Predictions of a model fitted to DFT for real and hypothetical materials.

Task: estimate the ML-DFT (r2SCAN) result for trigonal BaYPt2Al2 in P-3m1, no. 164.
Answer: single-crystal elastic constant C11 126 GPa

Task: estimate the ML-DFT (r2SCAN) result for cubic Ca2Ge in Fm-3m, no. 225.
Answer: single-crystal elastic constant C11 83 GPa

Q: What does ML-DFT (r2SCAN) give for orthorhombic Ta3Re2Ni11Au3 in Cmcm, no. 63?
A: The single-crystal elastic constant C11 is 343 GPa.

Q: What does ML-DFT (r2SCAN) give for triclinic Cu7Ga in P-1, no. 2?
A: The single-crystal elastic constant C11 is 246 GPa.

Task: estimate the ML-r²SCAN+rVV10 result for tetragonal Ga4P3As in I-42m, no. 121.
Answer: single-crystal elastic constant C11 144 GPa

Task: estimate the ML-DFT (r2SCAN) result for rhombohedral BaSn2Cu in R-3m, no. 166.
Answer: single-crystal elastic constant C11 88 GPa

Q: What does ML-r²SCAN+rVV10 give for Sc7PS7 in P63/mcm?
A: The single-crystal elastic constant C11 is 177 GPa.

Q: What does ML-DFT (r2SCAN) give for orthorhombic Sr4In3Zn in Pmm2, no. 25?
A: The single-crystal elastic constant C11 is 44 GPa.

Q: What does ML-r²SCAN+rVV10 give for Cd8Sb5Se in I-4?
A: The single-crystal elastic constant C11 is 68 GPa.

Q: What does ML-DFT (r2SCAN) give for monoclinic Cd2In6Ag5P6Pd2 in Cm, no. 8?
A: The single-crystal elastic constant C11 is 112 GPa.

Task: estimate the ML-r²SCAN+rVV10 result for FrSc2Sb2N6 in P63mc.
Answer: single-crystal elastic constant C11 241 GPa

Task: estimate the ML-DFT (r2SCAN) result for tetragonal Ti2CoAgRh3 in P4/mmm, no. 123.
Answer: single-crystal elastic constant C11 299 GPa

Task: estimate the ML-DFT (r2SCAN) result for tetragonal TaMnAl6 in P4/mmm, no. 123.
Answer: single-crystal elastic constant C11 219 GPa

Q: What does ML-DFT (r2SCAN) give for tetragonal Mg5Ag4Ge in P4/mmm, no. 123?
A: The single-crystal elastic constant C11 is 82 GPa.

Q: What does ML-DFT (r2SCAN) give for tetragonal Ge2Zr2Ag in I4/mmm, no. 139?
A: The single-crystal elastic constant C11 is 187 GPa.

Q: What does ML-DFT (r2SCAN) give for rhombohedral Ta4Ti3Sm6 in R-3m, no. 166?
A: The single-crystal elastic constant C11 is 113 GPa.

Q: What does ML-DFT (r2SCAN) give for tetragonal La3Fe4Si6Ir8Pd3 in I-4m2, no. 119?
A: The single-crystal elastic constant C11 is 289 GPa.

Task: estimate the ML-DFT (r2SCAN) result for tetragonal AlOsO4 in I4_1md, no. 109.
Answer: single-crystal elastic constant C11 512 GPa

Task: estimate the ML-r²SCAN+rVV10 result for O6H6CdN4 in P-1.
Answer: single-crystal elastic constant C11 42 GPa

Task: estimate the ML-DFT (r2SCAN) result for rhombohedral Ra4SrZr5O15 in R-3m, no. 166.
Answer: single-crystal elastic constant C11 300 GPa

Q: What does ML-DFT (r2SCAN) give for KNaV2O6 in C2/c?
A: The single-crystal elastic constant C11 is 53 GPa.

Task: estimate the ML-DFT (r2SCAN) result for orthorhombic YLuZr2Ag2Te4S4 in Imma, no. 74.
Answer: single-crystal elastic constant C11 88 GPa

Task: estimate the ML-DFT (r2SCAN) result for glaserite-type K3TmV2O8.
Answer: single-crystal elastic constant C11 97 GPa

Q: What does ML-r²SCAN+rVV10 give for orthorhombic Rb2Hg3Sn2S8 in Aea2, no. 41?
A: The single-crystal elastic constant C11 is 41 GPa.

Q: What does ML-DFT (r2SCAN) give for tetragonal OBe12 in I4/mmm, no. 139?
A: The single-crystal elastic constant C11 is 336 GPa.

Task: estimate the ML-DFT (r2SCAN) result for Ba4La2Y3Au9 in Amm2.
Answer: single-crystal elastic constant C11 76 GPa

Task: estimate the ML-DFT (r2SCAN) result for cubic Ba8CaB6N12 in Pm-3m, no. 221.
Answer: single-crystal elastic constant C11 117 GPa

Q: What does ML-DFT (r2SCAN) give for orthorhombic CrMnSn2 in Pmn2_1, no. 31?
A: The single-crystal elastic constant C11 is 112 GPa.

Task: estimate the ML-DFT (r2SCAN) result for Th14Ti3Fe3 in P63/m.
Answer: single-crystal elastic constant C11 101 GPa

Task: estimate the ML-r²SCAN+rVV10 result for C10H14BrTeN5O5 in P-1.
Answer: single-crystal elastic constant C11 26 GPa

Task: estimate the ML-DFT (r2SCAN) result for triclinic TlAlF4 in P1, no. 1.
Answer: single-crystal elastic constant C11 90 GPa

Q: What does ML-DFT (r2SCAN) give for rhombohedral Mg3WO6 in R3, no. 146?
A: The single-crystal elastic constant C11 is 286 GPa.